MgCd3Te4 [P-43m], Te on Cd's site by ML-hybrid DFT (HSE06) (remark: further charges may be stable) -> (-/0) acceptor level below the conduction band 0.5 eV
Sc₁₀Ru₃P₇ [C2/m] by ML-r2SCAN+rVV10 -> V/N 18 Å^3/atom
Zr₉Mg₅Pt₄ [P4/mmm] by ML-DFT (r2SCAN) -> ε_2^inter(3 eV) 12
Y3CuO5 [Pbam], at 300 K by ML-r2SCAN+U -> 90% quantile of the κ_L-weighted phonon frequency distribution 235 cm⁻¹